tetragonal Zn-Ni-Sn compound Zn<sub>5</sub>NiSn<sub>2</sub> (I4/mcm, no. 140) by ML-DFT-PBEsol => average volume per atom 17 A^3/atom
cubic Mn-Al-Cu-Mg compound MnAlCuMg (F-43m, no. 216) by ML-DFT (r2SCAN) => logarithmic derivative of the magnetic moment with respect to volume 0.6